Machine-learning estimates, not calculations

Task: estimate the surrogate HSE06 result for Al on Hf's site next to Sr on Hf's site in monoclinic HfO2.
Answer: neutral complex dissociation energy 1.73 eV

Task: estimate the ML-HSE06 result for the V_Al-V_Al pair in α-Al2O3 (R-3c).
Answer: stabilization energy of the pair in v_Al(0) + v_Al(+1) → v_Al–v_Al(+1) 1.28 eV

Q: What does ML-HSE06 give for a nearest-neighbor pair of an extra, interstitial hydrogen atom and a Mg_C substitution in 4H-SiC?
A: The binding energy of the pair in charge state -1 is 2.61 eV.

Q: What does surrogate HSE06 give for Ba on Si's site next to interstitial O in diamond cubic Si (Fd-3m)?
A: The Fermi-level-dependent binding energy at mid-gap is 1.1 eV.